Crystal	Symmetry	Method	Spectral width of the hyperbolic regime [eV]
Sn2PtSb	#11	ML-DFT-r2SCAN	0.00
NbCoFe6	#166	ML-DFT-r2SCAN	0.00
Sc2Mn3Ru	C2/m	ML-DFT-r2SCAN	0.00
Hf4Co5Zn	#123	ML-DFT-r2SCAN	0.00